Estimated by a model fitted to DFT

CaF2 (space group Fm-3m), Si hopping via vacancies, fluorite-type, on Ca's site, paired with a vacancy of Ca, charge 0
functional: ML-r2SCAN
kinetic barrier to long-range diffusion: 1.99 eV

zinc-blende InP (space group F-43m), Ge on In's site next to Sb on In's site
functional: ML-HSE06
remark: shallow levels aren't counted
ε(+3/+2) measured down from the conduction band edge: 0.8 eV

sphalerite (ZnS), 1NN complex of one N atom in an interstitial position with the Mo_Zn substitutional defect
functional: surrogate HSE06
remark: shallow levels aren't counted
0/-1 level, VBM-referenced: 2.45 eV

cubic BN, P at a N site beside a Mg_B substitution
functional: surrogate HSE06
binding energy (positive if they attract) (Mg_B(+1) + P_N(+2) → Mg_B–P_N(+3)): 3.37 eV

diamond, O at a site normally held by C and one Fe atom in place of a host C atom on neighbouring sites
functional: ML-estimated HSE06
remark: shallow levels aren't counted
thermodynamic charge transition level (-1/-2) from the valence band: 4.41 eV

anatase TiO2, B on Ti's site next to P on O's site
functional: ML-predicted HSE06
remark: shallow levels aren't counted
ε(+6/+4) referenced to the valence band edge: 1.82 eV

bixbyite In2O3 (space group Ia-3), Ti atom occupying an In site beside Lu replacing an In atom
functional: ML-estimated HSE06
neutral binding energy: 0.07 eV

wurtzite GaN, Be-on-Ga substitution and substitutional Ni on the Ga site side by side
functional: estimated HSE06
Fermi-level-dependent binding energy at mid-gap: -0.41 eV

CoSi2 (space group Fm-3m), vacancy-mediated Ru_Si (V_Si partner), fluorite-type
functional: surrogate r2SCAN
migration enthalpy: 2.02 eV

monoclinic ZrO2, Sc occupying one Zr site adjacent to P on the O sublattice
functional: ML-estimated HSE06
complex binding energy with E_F at mid-gap: 0.77 eV

wurtzite ZnO (space group P63mc), nearest-neighbour pair of an extra Co atom between lattice sites and one Mg atom in place of a host Zn atom
functional: ML-HSE06
energy gain upon Mg_Zn(0) + Co_i(+3) → Mg_Zn–Co_i(+3): -0.06 eV

monoclinic HfO2, beryllium atom at an interstitial site next to a potassium atom at an interstitial site
functional: surrogate HSE06
binding energy (positive if they attract) (Be_i(-2) + K_i(+1) → Be_i–K_i(-1)): 1.05 eV

4H-SiC, 1NN complex of one In atom in place of a host C atom with a single N interstitial
functional: ML-estimated HSE06
remark: shallow levels aren't counted
thermodynamic 0/-1 level above the valence band: 2.29 eV

InGaZnO4 (space group P2/m), extra Na atom between lattice sites paired with a single Zn atom replacing Ga at nearest-neighbour distance, an ordered alloy
functional: ML-predicted HSE06
binding energy associated with Zn_Ga(0) + Na_i(+1) → Zn_Ga–Na_i(+1): 0.12 eV

diamond cubic Si (space group Fd-3m), complex of copper substituting for silicon and a nitrogen atom at an interstitial site
functional: ML-predicted HSE06
binding energy (positive if they attract) (Cu_Si(0) + N_i(+1) → Cu_Si–N_i(+1)): 1.25 eV

β-Si3N4, Na occupying one Si site with B substituting for Si as its nearest neighbour
functional: ML-estimated HSE06
binding energy for B_Si(-1) + Na_Si(0) → B_Si–Na_Si(-1): 1.17 eV

litharge-type SnO, Y on interstitial sites with charge +3
functional: surrogate r2SCAN
migration energy: 1.02 eV

alpha-quartz SiO2 (space group P3221), nearest-neighbor pair of a Li interstitial and a C atom occupying a Si site
functional: surrogate HSE06
binding energy of the pair in charge state +1: 0.23 eV

zinc-blende SiGe (space group F-43m), nearest-neighbor pair of interstitial H and Sc at a Ge site, an ordered alloy
functional: surrogate HSE06
binding energy (positive if they attract) (Sc_Ge(-1) + H_i(+1) → Sc_Ge–H_i(0)): 0.9 eV

tetragonal rutile SnO2, zirconium substituting for tin beside nitrogen substituting for oxygen
functional: ML-estimated HSE06
remark: shallow levels aren't counted
(+3/+2) level measured from the valence band maximum: 0.87 eV

rutile GeO2, substitutional Be on the Ge site and the Zn-on-Ge substitution on neighbouring sites
functional: ML-predicted HSE06
remark: shallow levels aren't counted
transition level above valence band (-3/-4): 2.58 eV

β-Ga2O3, one Sr atom in place of a host Ga atom in the first coordination shell of one Ni atom in an interstitial position
functional: surrogate HSE06
energy lowering upon pairing, Sr_Ga(-1) + Ni_i(+2) → Sr_Ga–Ni_i(+1): 1.08 eV

rhombohedral LaAlO3 (space group R-3c), first-neighbour pair formed by interstitial Co and the La monovacancy
functional: surrogate HSE06
remark: shallow levels aren't counted
transition level above valence band (-2/-3): 4.89 eV

theta-Al2O3 (space group C2/m), Hf_Al substitution next to a Fe_i interstitial
functional: estimated HSE06
binding energy (positive if they attract) (Hf_Al(+1) + Fe_i(+3) → Hf_Al–Fe_i(+4)): -1.52 eV

InGaAs2 (space group P-4m2), migration of interstitial Cr, ordered zinc-blende, charge 0
functional: surrogate r2SCAN
long-range migration barrier: 0.37 eV

wurtzite BeO (space group P63mc), complex of a single S atom replacing O and substitutional In on the Be site at nearest-neighbour separation
functional: estimated HSE06
remark: shallow levels aren't counted
transition level below conduction band (+3/+2): 9.09 eV

tetragonal SrTiO3, Ni in interstitial configuration, q = 0
functional: surrogate HSE06
activation energy for migration: 1.33 eV

bixbyite Y2O3, one Cu atom in an interstitial position directly beside the Se_O substitutional defect
functional: ML-estimated HSE06
binding energy (positive if they attract) (between neutral defects): 0.56 eV

bulk 2H-MoS2, Hf_Mo-Mn_i complex
functional: surrogate HSE06
pair binding energy at total charge +1: 1.47 eV

rock-salt TaC, vacancy-mediated Si_C (V_C partner)
functional: ML-predicted r2SCAN
hopping barrier for long-range diffusion: 5.14 eV

ZrSiO4, C(O) diffusing via V(O) [0], zircon-type
functional: ML-HSE06
rate-limiting migration barrier: 2.26 eV

Hf0.5Zr0.5O2 in hafnia's polar orthorhombic form, with Hf and Zr in alternate (001) planes, nearest-neighbor pair of a V_O vacancy and substitutional Al on the Hf sublattice
functional: surrogate HSE06
energy gain upon Al_Hf(-1) + v_O(+2) → Al_Hf–v_O(+1): 1.21 eV